A fitted model's guesses for known or invented materials (not first-principles results):

formula	space group	method	interband ε2 (5 eV)
YZr4Ir5	#123	ML-r²SCAN	14.2
Sc10WCu5	#97	ML-r²SCAN	6.03
ZrNi2	#141	ML-r²SCAN	9.4
IrAl4Si	#141	ML-r²SCAN	9.7
Ca2MgPt4Sn3	#115	ML-r²SCAN	5.80
BaY8Zn3In16	#71	ML-r²SCAN	5.81
V2Ga3Al4	#12	ML-r²SCAN	14.1
Y4AgPb2	#38	ML-r²SCAN	7.89
Zr4Rh12Sb	Im-3m	ML-r²SCAN	10.2
Sc2IrSi3	#194	ML-r²SCAN	10.5
ScPd5Au2	#139	ML-r²SCAN	5.90
Ta6Ga16Ge7	#225	ML-r²SCAN	12.4
Sc2PtAl	#123	ML-r²SCAN	10.9
La3Ga3Pd2Co	P-62m	ML-r²SCAN	8.05
La2Rh3PdSn4	#115	ML-r²SCAN	7.71
Zr3Rh4	#148	ML-r²SCAN	13.2
Sr3Ga8Ge5C	#69	ML-r²SCAN	6.70
La2MgCo4Ge3	#115	ML-r²SCAN	8.37
Hf8Mn15Cr12	#81	ML-r²SCAN	9.5
Ca4Mg3Cu	#125	ML-r²SCAN	2.46
CoRuCd2	#123	ML-r²SCAN	6.56
Y2Ni3Ga	P63/mmc	ML-r²SCAN	6.39
Mg3ScTi8Rh20	#156	ML-r²SCAN	9.1
MoFe7Ir24	#139	ML-r²SCAN	7.28